Calculated results with some random noise added

approximate HSE06 predicts that a nearest-neighbor pair of a nitrogen atom occupying a carbon site and germanium on the carbon site in diamond has a binding energy of the 0 complex of 0.55 eV.
approximate HSE06 predicts that Al on Si's site next to interstitial H in 4H-SiC has a binding energy of the complex formed via Al_Si(-1) + H_i(-1) → Al_Si–H_i(-2) of 0.07 eV.
approximate HSE06 predicts that substitutional Ge on the Ga site directly beside Hf on the Ga sublattice in beta-Ga2O3 in C2/m has a binding energy when E_F lies at the conduction band's bottom of -0.36 eV.
approximate HSE06 gives a vacancy on the oxygen site beside substitutional germanium on the aluminum sublattice in α-Al2O3 (remark: Ge_Al–v_O can rearrange into a lower defect) a charge-conserving binding energy for Ge_Al(-2) + v_O(0) → Ge_Al–v_O(-2) of 2.65 eV.
approximate HSE06 gives a nearest-neighbor pair of Ca replacing a Hf atom and an Al_Hf substitution in monoclinic HfO2 in P21/c (remark: the host may rearrange around Al_Hf–Ca_Hf(0); the host may rearrange around Ca_Hf(0)) a binding energy of the neutral pair of 1.29 eV.
approximate HSE06 gives a N_i interstitial beside Mn in place of one Ga atom in wurtzite GaN a pair binding energy (Mn_Ga(-1) + N_i(0) → Mn_Ga–N_i(-1)) of 1.44 eV.
approximate HSE06 gives a complex of B at a Ga site and an extra, interstitial H atom in zinc-blende GaAs a reaction energy gain for B_Ga(0) + H_i(+1) → B_Ga–H_i(+1) of 0.39 eV.
approximate HSE06 predicts that F on O's site next to Zr on Si's site in alpha-quartz SiO2 has a binding energy of the pair in charge state -1 of 0.72 eV.
approximate HSE06 predicts that one Ta atom in place of a host Zr atom in the first coordination shell of one Ga atom in place of a host Zr atom in m-ZrO2 has a binding energy for E_F pinned at mid-gap of 0.58 eV.